crystal & symmetry & method & ω$_{p}$,max [eV] \\
\hline
iron cobalt antimonide FeCo$_{2}$Sb$_{6}$ & No. 12 & ML-r²SCAN & 2.5 \\
Ba-Pd-In compound Ba$_{2}$Pd$_{5}$In$_{4}$ & No. 69 & ML-r²SCAN & 3.9 \\
NbPt3Al2 & P4/mmm & ML-r²SCAN & 6.0 \\
LaPdY5 & P4/mmm & ML-r²SCAN & 2.7 \\